crystal	symmetry	case	functional	remark	result
BaSrO2	I41/amd	neutral O vacancy, O-rich	ML-DFT (r2SCAN)	-	formation energy E_f 6.40 eV
amorphous Sn51Ge16Te27Se6	-	-	ML-DFT (r2SCAN)	a learned potential made the glass	static k value 34.8
BaCeCuS3	No. 63	S self-interstitial (S_{i}), growth conditions giving the lowest defect formation energy	ML-r²SCAN+rVV10 with HSE06 band edges	further charges may be stable	defect formation energy with EF halfway between the VBM and CBM 1.57 eV
Sr4Pt2Zn3	No. 12	-	ML-DFT (r2SCAN)	-	G 16.8 GPa
Bi2RuRhS4O4	No. 2	(10-1) face	ML-DFT (r2SCAN)	-	WF 4.76 eV
Cs2ScKBr4Cl2	No. 14	-	ML-r²SCAN+rVV10	-	predicted band gap Eg 3.83 eV
ZnMoTc	No. 63	(151) face	ML-r²SCAN+rVV10	-	WF 4.53 eV
Rh2PdAl	No. 225	-	ML-r²SCAN, quasi-harmonic to first order	-	average linear CTE at 300 K (r2SCAN) 9.6 ppm/K
BiI3	No. 148	Se substitutional on I (Se_{I})	ML-hybrid DFT (HSE06)	further charges may be stable	(+/0) thermodynamic transition level above the valence band edge 0.75 eV
amorphous Si95Zr5 oxynitride with 41% N	-	-	ML-r²SCAN+rVV10	a learned potential made the glass	energy of formation from the elements -2.10 eV/atom
a-Si0.72C0.28 (ρ = 2.342 g/cm³)	-	-	ML-r²SCAN+rVV10	a learned potential made the glass	energy of formation from the elements 0.30 eV/atom
Co74P10Si16 amorphous alloy	-	-	ML-DFT (r2SCAN)	a learned potential made the glass	mass density (ρ) 7.80 g/cm³
Ca4ZnIn3	No. 123	-	ML-DFT (r2SCAN)	-	formation energy per atom -0.48 eV/atom
HgAs4	No. 92	(111) face	ML-DFT (r2SCAN)	-	surface energy 0.36 J m⁻²
CaHf3Se4	No. 166	(01-15) face	ML-DFT (r2SCAN)	-	WF 3.12 eV
AgFCN	No. 160	-	ML-hybrid DFT (HSE06)	-	predicted band gap Eg 3.95 eV
ScSb3O6	No. 182	-	ML-r²SCAN, quasi-harmonic to first order	-	average linear CTE at 300 K (r2SCAN) 10.2 ppm/K
Li17Pu2NpP6S28	No. 36	-	ML-DFT (r2SCAN)	-	K0 33.9 GPa
SrMo2Si2C	No. 123	(001) face	an ML model of the study of adsorption in HSE06+D4 (starting from r²SCAN's structures)	-	CO adsorption energy (HSE06+D4) -1.37 eV
SrCa2Pd2	No. 15	(010) face	ML-DFT (r2SCAN)	-	WF 2.68 eV
Cs3AcSb2O6	No. 164	-	ML-DFT (r2SCAN)	-	me* 1.18 mₑ
RbF(100)/TiO2(112) (I41/amd) interface	-	-	ML-r²SCAN+rVV10	this method failed a lab check	work of separation (WoS) 0.26 J m⁻²
Ba2Sr(AsO4)2	No. 166	-	ML-DFT (r2SCAN)	-	me* 0.43 mₑ
ScGa2Ge	No. 123	(101) face	ML-DFT (r2SCAN)	-	surface energy 0.77 J m⁻²
ZnSm2S4	No. 227	(111) face, from the bulk band edges	ML-DFT (r2SCAN)	4f levels left out	ionization energy 4.63 eV
NbRhIrPt	No. 47	(102) face	ML-DFT (r2SCAN)	-	surface energy 2.79 J m⁻²
AlAs(001)/Ta3Sn interface	-	-	ML-DFT (r2SCAN)	-	interface energy E_int 0.99 J m⁻²
YAgF4	No. 5	-	ML-DFT (r2SCAN)	-	me* 0.66 mₑ
TiMnCu	No. 129	(001) face	ML-BEEF-vdW, on RPBE's structures	-	H adsorption energy (BEEF-vdW) -0.50 eV
YTaO4	No. 13	W substitutional on Ta (W_{Ta})	ML-DD-RSH-CAM	further charges may be stable	(+/0) thermodynamic transition level above the valence band edge 4.23 eV
Ca2OSe	No. 122	-	ML-HSE06 with spin-orbit coupling where it matters, averaged at 300 K, over all directions	-	HSE06 mean hole effective mass mh* 1.41 mₑ
Mg3TiIr4	No. 123	(100) face	ML-DFT (r2SCAN)	-	surface energy 2.24 J m⁻²